compound & method & remark & work of separation [J/m²] \\
\hline
Pnna GeAsSe(001) on P21/c TaON(11-1) & ML-r2SCAN+rVV10 & this method failed a lab check & 0.41 \\
Y5Ge3(0001)/SiO2(101) [I-42d] & ML-r2SCAN+rVV10 & this method failed a lab check & 3.07 \\
Li2S(110)/Sr2TiO4(001) & ML-r2SCAN+rVV10 & this method failed a lab check & 0.89 \\
XeIF7(001)/CsAu(110) & ML-r2SCAN+rVV10 & this method failed a lab check & 0.72 \\
Ti(0001)/CaMg2Bi2(0001) & ML-r2SCAN+rVV10 & this method failed a lab check & 1.90 \\
RbSmS2(0001)/SrO2(001) & ML-r2SCAN+rVV10 & this method failed a lab check & 0.15 \\
hexagonal YSi2(10-11)/LaOF(100) & ML-r2SCAN+rVV10 & this method failed a lab check & 0.91 \\
MgAl2O4(100)/Bi2Te2Se(0001) & ML-r2SCAN+rVV10 & this method failed a lab check & 0.44 \\